Estimated by a model fitted to DFT

Sr(10-10) with a NbGa3(101) overlayer was studied in ML-estimated r2SCAN+rVV10, where its work of separation equals 2.04 J/m². Mo3B2(100) with a HoTe(100) overlayer was studied in ML-estimated r2SCAN+rVV10, where its work of separation equals 2.58 J/m². Within ML-estimated r2SCAN+rVV10, PbF2(110) with an Au(100) overlayer (remark: this method failed a lab check: work of separation) is found to have a work of separation of 0.54 J/m². Hf(10-10) with a Mo5Si3(100) overlayer was studied in ML-estimated r2SCAN+rVV10, where its work of separation equals 4.59 J/m². SrHCl(001) with a LaCuOSe(102) overlayer was studied in ML-estimated r2SCAN+rVV10, where its work of separation equals 0.61 J/m². Within ML-estimated r2SCAN+rVV10, Ta2AlC(0001) with a TiSb2(101) overlayer is found to have a work of separation of 3.54 J/m². Pna21 CdP2(100) on P21/c Mg3P2O8(011) was studied in ML-estimated r2SCAN+rVV10, where its work of separation equals 0.42 J/m². Within ML-estimated r2SCAN+rVV10, HoN(100) with a TiRe(100) overlayer (remark: this method failed a lab check: work of separation) is found to have a work of separation of 3.12 J/m². Im-3m Ta(110) on Fm-3m Ir2P(110) was studied in ML-estimated r2SCAN+rVV10, where its work of separation equals 5.25 J/m². AgAlTe2(101) with a TaTe4(100) overlayer was studied in ML-estimated r2SCAN+rVV10 (remark: this method failed a lab check: work of separation), where its work of separation equals 0.28 J/m². Within ML-estimated r2SCAN+rVV10, Cu2ZnSnSe4(100) with a tetragonal BaTiO3(100) overlayer is found to have a work of separation of 0.51 J/m². Tl(0001) with an YH2(111) overlayer was studied in ML-estimated r2SCAN+rVV10, where its work of separation equals 1.07 J/m². Within ML-estimated r2SCAN+rVV10, Zr(0001)/HfO2(100) (polar orthorhombic hafnia structure) (remark: this method failed a lab check: a work of adhesion's change between two substrates) is found to have a work of separation of 2.49 J/m². Within ML-estimated r2SCAN+rVV10, YCuS2(100) with a Hf3Te2(001) overlayer (remark: this method failed a lab check: work of separation) is found to have a work of separation of 0.3 J/m². Within ML-estimated r2SCAN+rVV10, rock-salt NbN(100) with an YB4(001) overlayer is found to have a work of separation of 2.3 J/m². LaRu2(111) with a body-centered cubic W(111) overlayer was studied in ML-estimated r2SCAN+rVV10, where its work of separation equals 3.98 J/m². Within ML-estimated r2SCAN+rVV10, Fm-3m Li2O(111) on F-43m CdSe(111)A is found to have a work of separation of 0.45 J/m². Within ML-estimated r2SCAN+rVV10, LaOCl(001) with an Y2C3(100) overlayer (remark: this method failed a lab check: work of separation) is found to have a work of separation of 0.73 J/m². LaH2(111) with a ZrNi3(0001) overlayer was studied in ML-estimated r2SCAN+rVV10, where its work of separation equals 2.24 J/m². PtGe2(101) with a hexagonal NbN(10-10) overlayer was studied in ML-estimated r2SCAN+rVV10, where its work of separation equals 1.53 J/m². Immm V3B4(001) on P63/m Si3N4(10-10) was studied in ML-estimated r2SCAN+rVV10 (remark: this method failed a lab check: work of separation), where its work of separation equals 3.54 J/m². Sr2Ru3O10(10-1) with a Zr2InN(0001) overlayer was studied in ML-estimated r2SCAN+rVV10, where its work of separation equals 7.07 J/m². Within ML-estimated r2SCAN+rVV10, KF(100) with a CaSb2O6(10-12) overlayer is found to have a work of separation of 0.66 J/m². Within ML-estimated r2SCAN+rVV10, CaPtF6(01-12) with a ZrTe(10-11) overlayer (remark: this method failed a lab check: work of separation) is found to have a work of separation of 4.76 J/m².